compound, space group, system, method, WF [eV]
Th2SBr2, R-3m, (0001) surface, ML-r2SCAN+rVV10, 3.52
YPt2Ge2, #129, (100) facet, ML-r²SCAN, 4.33
Co2MnAs, #225, (111) facet, ML-r²SCAN, 4.80
CoZr6N4, #63, (111) facet, ML-r²SCAN, 3.24